# Properties predicted by machine learning for known or invented materials (not calculations)

Crystal, Symmetry, Theory, Remark, Predicted band gap [eV]
Ca15NiIr4O24, "C2, no. 5", ML-HSE, -, 1.07
CaSnO3, R3c, ML-PBE0, -, 4.90
Ba2GeF8, C2/m, ML-HSE, -, 7.84
CaBi2C4N4O6, "P-1, no. 2", an ML model of an optimally tuned hybrid with spin-orbit coupling, -, 4.50
Hf3Tl6InI12Br8Cl, "C2, no. 5", ML-HSE, -, 3.16
Sr8Li7Be2P9, "P42nm, no. 102", ML-HSE, -, 1.66
AlGe2SeCl5, P1, ML-HSE, -, 3.67
Sn3O2Br2, "P21/m, no. 11", ML-HSE, -, 2.26
KGeF5, "Imma, no. 74", ML-HSE, -, 7.93
CuCd2BO4, "I-42m, no. 121", ML-HSE, -, 0.82
PbSm2ZrO7, "P-4m2, no. 115", ML-HSE, 4f levels left out, 3.12
Rb3KPa2Se6, "C2/m, no. 12", ML-HSE, -, 2.45
Al2BeSiTe4, I-4, ML-DD-r2SCANH with spin-orbit coupling, -, 1.63
InTaSe4, "C2/m, no. 12", ML-HSE, -, 0.08
La2TbTiO6, "P-62m, no. 189", ML-HSE, 4f levels left out, 1.96
Cs2LiBiCl6, "Fm-3m, no. 225", ML-HSE, -, 4.53